Values estimated by a neural network for materials that may not exist (not first-principles results).

Task: estimate the ML-HSE06 result for rubidium hydride (RbH) (No. 194).
Answer: estimated electronic band gap 3.9 eV